Estimated by a model fitted to DFT

ZnTe (F-43m), W_Zn-V_Te pair
functional: estimated HSE06
remark: shallow levels aren't counted
energy of the +3/+2 transition above the valence band top: 0.18 eV

wurtzite ZnO (P63mc), Ge_Zn-Mn_i pair
functional: ML-predicted HSE06
binding energy associated with Ge_Zn(+2) + Mn_i(+2) → Ge_Zn–Mn_i(+4): -1.6 eV

HfO2 (P21/c), interstitial Cr diffusion, monoclinic, charge +2
functional: estimated r2SCAN
hopping barrier for long-range diffusion: 3.02 eV

rock-salt MgO, La_Mg-Zn_Mg pair
functional: ML-HSE06
binding energy of the pair in charge state -1: 0.73 eV

cubic diamond (C), complex of an extra, interstitial C atom and a Ni interstitial
functional: ML-HSE06
fixed-charge binding energy (q = -2): 2.98 eV

β-Ga2O3, interstitial Fe atom, q = 0
functional: ML-predicted r2SCAN
migration energy: 0.15 eV

rutile GeO2 (P42/mnm), Ni_Ge-Sb_Ge pair
functional: ML-estimated HSE06
energy gain upon Ni_Ge(0) + Sb_Ge(+1) → Ni_Ge–Sb_Ge(+1): 0.14 eV

diamond-cubic Ge (Fd-3m), I_Ge-F_i complex
functional: surrogate HSE06
remark: shallow levels aren't counted
ε(+1/0) measured down from the conduction band edge: 0.11 eV

α-quartz SiO2, vacancy on the O sublattice as a nearest neighbour of one Y atom in place of a host Si atom
functional: ML-HSE06
binding energy (positive if they attract) (between neutral defects): 3.1 eV

SiC (P63mc), Cl hopping via vacancies, 4H, on Si's site, paired with a vacancy of Si, charge -1
functional: ML-estimated HSE06
migration barrier: 5.01 eV

SnO2, Mn interstitial in the +1 charge state, rutile
functional: ML-predicted r2SCAN
migration barrier: 0.42 eV

zinc-blende ZnSe, nearest-neighbor pair of a vacancy on the selenium site and substitutional phosphorus on the zinc sublattice
functional: surrogate HSE06
complex binding energy with E_F at the valence band's top: -0.46 eV